ML-r2SCAN with HSE06 band edges predicts that Pt7Cu in contact with ZnSe(110) (remark: this method failed a lab check) has an electron barrier of 1.0 eV.

ML-r2SCAN with HSE06 band edges gives Nb2AlC in contact with β-Ga2O3(100) (remark: this method failed a lab check) an electron barrier of 0.1 eV.

ML-r2SCAN with HSE06 band edges gives ScFe2 on SiGe(001) (remark: this method failed a lab check) an electron barrier of 0.4 eV.

ML-r2SCAN with HSE06 band edges predicts that PtSi in contact with GaN(000-1) (remark: this method failed a lab check) has an electron barrier of 0.7 eV.